According to ML-r2SCAN+rVV10, cubic V<sub>3</sub>Si (100) with a cubic Mg<sub>3</sub>NF<sub>3</sub> (100) overlayer (remark: this method failed a lab check) has a work of separation of 2.0 J/m². At the ML-r2SCAN+rVV10 level, bilayer AlGeSe3 (remark: this method failed a lab check) shows a work of separation of 0.25 J/m². According to ML-HSE, KReO4 (space group I41/a) has an estimated band gap of 5.7 eV. At the ML-r²SCAN level, the (11-21) surface plane of Mn<sub>4</sub>Fe<sub>3</sub> (space group #191) shows an adsorption energy of F by r2SCAN of -1.6 eV. At the ML-r²SCAN level, MgNiO<sub>2</sub> (space group #122) (remark: without LO-TO splitting) shows a top optical phonon of 571 cm-1. According to ML-r²SCAN, Co<sub>0.65</sub>Zr<sub>0.18</sub>Fe<sub>0.13</sub>Ni<sub>0.04</sub> amorphous alloy (remark: a learned potential made the glass) has a density of 8.2 g/cm³. At the ML-r²SCAN level, Li<sub>4</sub>BaN<sub>2</sub> (space group #141) shows an estimated band gap of 0.9 eV. At the ML-r2SCAN+rVV10 level, I4/mcm Co2B(110) on P63/m Ba4Ta2O9(0001) (remark: this method failed a lab check) shows a work of separation of 1.0 J/m².